bilayer TiNbSe4 | ML-r²SCAN+rVV10 (remark: this method failed a lab check) | energy per unit area required to separate the layers: 0.356 J m-2
cubic ZrO2(110)/AgAlO2(10-10) interface | ML-r²SCAN+rVV10 with HSE06 band edges | valence band offset Ev(ZrO2) − Ev(AgAlO2): -0.40 eV
IrO2(110)–Cd(0001) interface | ML-r²SCAN+rVV10 (remark: this method failed a lab check) | reversible work per unit area to separate the interface into two free surfaces: 1.95 J m-2
barium cerium oxide (Ba2CeO4) (Pbam, orthorhombic), (110) facet | ML-DFT (r2SCAN) | valence band maximum below the vacuum level: 3.24 eV
amorphous Ge43Sb20S37 | ML-r²SCAN with HSE06's shift (remark: a learned potential made the glass; this method failed a lab check) | predicted optical gap E_opt from Tauc extrapolation: 0.53 eV
amorphous Mg-doped HfO2 (3 cation % Mg) | ML-r²SCAN+rVV10 (remark: a learned potential made the glass) | density (d): 9.42 g/cm³
chromium niobium oxide (CrNb6O4) (P4/mmm, tetragonal) | ML-hybrid DFT (HSE06) | predicted electronic band gap: 0.00 eV
strontium tin iridium selenide (Sr2SnIrSe5) (Cmc21, orthorhombic) | ML-r²SCAN+rVV10 | bulk modulus B0: 48.8 GPa
CsRbSm2VTe6 (P-1, triclinic), at T = 300 K | ML-r²SCAN+rVV10 | lattice thermal conductivity κ_pure of isotopically pure material: 0.51 W/mK
calcium lanthanum uranium phosphide (Ca3La2UP6) (C2/m, monoclinic), (20-1) facet, from the bulk band edges | ML-hybrid DFT (HSE06) | valence band maximum below the vacuum level: 4.23 eV
a-C:H (37 at.% H, mass density 2.291 g cm⁻³) | ML-r²SCAN+rVV10 (remark: a learned potential made the glass) | Young's modulus: 292 GPa
Cu2CdSiTeSe3 (Cm, monoclinic), Dy-on-Cd substitution | ML-DD-RSH-CAM (remark: further charges may be stable; 4f levels left out) | (+1/0) defect level above the top of the valence band: 1.63 eV